## La in Ti at 450 K
ML-r2SCAN results
free energy of segregation to grain boundaries: -0.47 eV

## B in Ru at 900 K
ML-r2SCAN results
free energy of segregation to grain boundaries: -1.58 eV

## Ca solute in Pt at 450 K
ML-r2SCAN results
free energy of segregation to grain boundaries: -0.89 eV

## Mg in Ag at 600 K
ML-r2SCAN results
free energy of segregation to grain boundaries: -0.14 eV

## Zn solute in Ni at 450 K
ML-r2SCAN results
free energy of segregation to grain boundaries: -0.18 eV

## Mg solute in Ag at 550 K
ML-r2SCAN results
free energy of segregation to grain boundaries: -0.14 eV

## As in an hcp Co matrix (T = 450 K)
ML-r2SCAN results
free energy of segregation to grain boundaries: -0.52 eV

## Sn solute in Cu at 800 K
ML-r2SCAN results
free energy of segregation to grain boundaries: -0.60 eV